{"formula": "MgZr₄C₄", "sg": "Cm", "xc": "ML-r2SCAN meta-GGA", "ΔHf [eV/atom]": -0.74}
{"formula": "Ta₄TeS₇", "sg": "P3m1", "xc": "ML-r2SCAN+rVV10", "ΔHf [eV/atom]": -1.09}
{"formula": "Be₅CO₅", "sg": "Cm", "xc": "ML-r2SCANh", "ΔHf [eV/atom]": -2.47}
{"formula": "Na₄Np₃PuSe₈", "sg": "R-3m", "xc": "ML-r2SCAN meta-GGA", "ΔHf [eV/atom]": -1.76}
{"formula": "Y8As3PSe3", "sg": "R-3m", "xc": "ML-r2SCAN+rVV10", "ΔHf [eV/atom]": -1.82}
{"formula": "MnAl₄", "sg": "Im-3m", "xc": "ML-r2SCAN meta-GGA", "ΔHf [eV/atom]": -0.08}
{"formula": "Mg₁₃Au₂", "sg": "P-1", "xc": "ML-r2SCAN meta-GGA", "ΔHf [eV/atom]": -0.15}
{"formula": "Zn₄BAsSe₄", "sg": "R3m", "xc": "ML-r2SCAN meta-GGA", "ΔHf [eV/atom]": -0.57}